- tetragonal hafnium titanate (HfTiO₄) in I4₁md, (110)-oriented surface: ML-r2SCAN ionization potential 7.83 eV
- CrAs2O7 in P21, (100) surface: ML-r²SCAN+rVV10 ionization potential 8.52 eV
- (111)-oriented orthorhombic CsLiThSe₃ surface in Cmcm: ML-r²SCAN+rVV10 ionization potential 4.78 eV
- (0001)-oriented hexagonal Rb₃OCl surface in P6₃/mmc: ML-r²SCAN+rVV10 ionization potential 2.79 eV
- Y3C2Br in P-3m1, (0001) surface: ML-r2SCAN ionization potential 4.41 eV
- (101̄1)-oriented trigonal BiZrNbO₆ surface in P3̄1c: ML-r²SCAN+rVV10 ionization potential 6.41 eV
- (101)-oriented tetragonal CsS₃ surface in P4̄2₁m: ML-r2SCAN ionization potential 4.28 eV
- Ga4SnO8 in C2/m, (20-1) surface: ML-r2SCAN ionization potential 8.18 eV
- Mg3CrN4 in C2, (100) surface: ML-r2SCAN ionization potential 4.28 eV
- Mg4TeS3 in R3m, (11-20) surface: ML-r2SCAN ionization potential 5.55 eV
- tetragonal magnesium phosphide (Mg₃P₂) in I4₁/acd, (101)-oriented surface: ML-r2SCAN ionization potential 4.45 eV
- (001)-oriented tetragonal Ba₃Zr₂Se₇ surface in I4/mmm: ML-r2SCAN ionization potential 4.45 eV
- (100)-oriented orthorhombic MgHfAs₂O₈ surface in Immm: ML-r2SCAN ionization potential 7.98 eV
- (100)-oriented orthorhombic Hg₂CdTeS₂ surface in Cmc2₁: ML-r²SCAN+rVV10 ionization potential 5.60 eV
- tetragonal silver orthosilicate (Ag₄SiO₄) in P4₂/n, (110)-oriented surface: ML-r2SCAN ionization potential 5.18 eV
- (0001)-oriented hexagonal Na₃ScSe₃ surface in P6₃/m: ML-r2SCAN ionization potential 5.03 eV